Estimated by a model fitted to DFT

We ran ML-predicted r2SCAN+rVV10 on ZrMo2(100) on top of Cd(10-10) and found that its W_sep is 3.02 J/m².

When YPt3(100) on top of BaB2Se6(001) is calculated with ML-predicted r2SCAN+rVV10 (remark: this method failed a lab check: work of separation), the W_sep is 1.33 J/m².

When SrHfO3(001) with a Cd(0001) overlayer is calculated with ML-predicted r2SCAN+rVV10 (remark: this method failed a lab check: a work of adhesion's change between two substrates), the W_sep is 0.66 J/m².

When Nb5Se4(110) on top of Ta5Si3(211) is calculated with ML-predicted r2SCAN+rVV10, the W_sep is 2.06 J/m².